TlNdO$_3$ (Ibca) was studied in ML-HSE06, where its electronic permittivity equals 4.5.